Estimated by a model fitted to DFT

Q: What does estimated r²SCAN+rVV10 give for body-centered tetragonal In (110) with a cubic BaMoO$_{3}$ (100) overlayer?
A: The W$_{sep}$ is 1.07 J/m^2.

Task: estimate the estimated r²SCAN+rVV10 result for trigonal Hf$_{2}$N$_{2}$S (0001) with a hexagonal LaZn$_{5}$ (0001) overlayer (remark: this method failed a lab check: work of separation).
Answer: W$_{sep}$ 1.37 J/m^2

Task: estimate the estimated r²SCAN+rVV10 result for the interface between Ir (001) and β-YF3-type YF$_{3}$ (010) (remark: this method failed a lab check: a work of adhesion's change between two substrates).
Answer: W$_{sep}$ 0.48 J/m^2

Q: What does estimated r²SCAN+rVV10 give for cubic GaP (110) with a cubic CdTe (110) overlayer?
A: The W$_{sep}$ is 0.59 J/m^2.

Task: estimate the estimated r²SCAN+rVV10 result for rutile RuO$_{2}$ (110) with a CaCu5-type YCo$_{5}$ (11-21) overlayer.
Answer: W$_{sep}$ 3.35 J/m^2

Task: estimate the estimated r²SCAN+rVV10 result for cubic AgSbF$_{6}$ (110) with a half-Heusler YPtSb (110) overlayer.
Answer: W$_{sep}$ 2.29 J/m^2

Q: What does estimated r²SCAN+rVV10 give for β-TeO$_{3}$ (11-20) with a bcc Ta (100) overlayer (remark: this method failed a lab check: work of separation)?
A: The W$_{sep}$ is 6.39 J/m^2.

Task: estimate the estimated r²SCAN+rVV10 result for tetragonal TlAlF$_{4}$ (001) with a hexagonal Hf (10-10) overlayer (remark: this method failed a lab check: work of separation).
Answer: W$_{sep}$ 1.14 J/m^2

Task: estimate the estimated r²SCAN+rVV10 result for Ni(111) on GaN(11−20) (wurtzite structure) (remark: this method failed its lab check).
Answer: W$_{sep}$ 2.43 J/m^2

Q: What does estimated r²SCAN+rVV10 give for I4/mmm MoSi2(101) on Pm-3m TiIr3(110)?
A: The W$_{sep}$ is 5.24 J/m^2.

Task: estimate the estimated r²SCAN+rVV10 result for orthorhombic V$_{6}$Si$_{5}$ (110) with a CsCl-type ThTe (110) overlayer.
Answer: W$_{sep}$ 2.18 J/m^2

Task: estimate the estimated r²SCAN+rVV10 result for Fm-3m LaMg3(110) on I-4 ZnGa2Se4(100) (remark: this method failed a lab check: work of separation).
Answer: W$_{sep}$ 1.37 J/m^2

Task: estimate the estimated r²SCAN+rVV10 result for Pm-3m VRh3(111) on P63/mmc BaAgP(0001) (remark: this method failed a lab check: work of separation).
Answer: W$_{sep}$ 1.03 J/m^2

Q: What does estimated r²SCAN+rVV10 give for trigonal CaZn$_{2}$As$_{2}$ (10-11) with a monoclinic HfO$_{2}$ (10-1) overlayer?
A: The W$_{sep}$ is 0.96 J/m^2.

Task: estimate the estimated r²SCAN+rVV10 result for Fm-3m LiCl(100) on Pm-3m Mg3NF3(100).
Answer: W$_{sep}$ 0.53 J/m^2

Q: What does estimated r²SCAN+rVV10 give for hexagonal Re (0001) with a cubic TiIr$_{3}$ (110) overlayer?
A: The W$_{sep}$ is 5.24 J/m^2.